Learned estimates of DFT results for possibly hypothetical materials.

ML-r2SCAN+rVV10 with HSE06 band edges predicts that a Pm-3m MgAg(111)/Fd-3m C(100) stack (remark: this method failed a lab check) has an n-type SBH of 4.29 eV.
ML-r2SCAN+rVV10 with HSE06 band edges gives an I4/mmm Pt2Si(100)/Pbca PdS2(001) stack (remark: this method failed a lab check) an n-type SBH of 0.37 eV.
ML-r2SCAN+rVV10 with HSE06 band edges predicts that a C2/m Pt3Si(110)/P213 RuSi(100) stack (remark: this method failed a lab check) has an n-type SBH of 0.42 eV.
ML-r2SCAN+rVV10 with HSE06 band edges predicts that a P-62m TaN(10-11)/Pbcn BiVO4(001) stack (remark: this method failed a lab check) has an n-type SBH of 0.40 eV.